Rough figures, taken from calculations and perturbed at random.

Method: approximate DFT (r2SCAN); property: lowest energy found relative to the nearest-neighbour configuration for defects 3.21 Å apart in charge state -2; structure: B on Si's site next to C on N's site in Si2N2O (Cmc21) (remark: B_Si–C_N can rearrange into a lower defect); value: -0.18 eV.
In the approximate DFT (r2SCAN) description of a substitutional As impurity adjacent to a substitutional Sb impurity in Ge, the lowest energy found relative to the nearest-neighbour configuration for defects 4.01 Å apart in charge state +2 is about -0.27 eV.
What does approximate DFT (r2SCAN) give for the lowest energy found relative to the nearest-neighbour configuration for defects 2.99 Å apart in charge state 0 of a C dopant on a B site adjacent to a C dopant on a N site in cubic BN? 1.42 eV.
In approximate DFT (r2SCAN), the lowest energy found relative to the nearest-neighbour configuration for defects 4.02 Å apart in charge state -2 associated with an Al dopant on a Hf site adjacent to a N dopant on an O site in monoclinic HfO2 (P21/c) is about -0.4 eV.
Applied to a S dopant on a N site adjacent to a Zr dopant on an Al site in AlN, approximate DFT (r2SCAN) gives the lowest energy found relative to the nearest-neighbour configuration for defects 3.08 Å apart in charge state +2 as about -0.7 eV.
The approximate DFT (r2SCAN) number for the lowest energy found relative to the nearest-neighbour configuration for defects 4.02 Å apart in charge state -2 of an Al dopant on a Hf site adjacent to a N dopant on an O site in monoclinic HfO2 is about -0.10 eV.
The lowest energy found relative to the nearest-neighbour configuration for defects 4.42 Å apart in charge state +2 obtained with approximate DFT (r2SCAN) for F on O's site next to F on O's site in InGaZnO4 (P2/m, an ordered alloy) is 0.2 eV.
For a system consisting of F on O's site next to La on Hf's site in HfO2 (Pca21), the approximate DFT (r2SCAN) lowest energy found relative to the nearest-neighbour configuration for defects 4.94 Å apart in charge state 0 is about 0.0 eV.
